{"formula": "Hf2Cu on Ga2AsSb(001)", "xc": "ML-DFT-r2SCAN", "interfacial energy [J/m²]": -0.08}
{"formula": "HfN on InP(001)", "xc": "ML-DFT-r2SCAN", "interfacial energy [J/m²]": 1.08}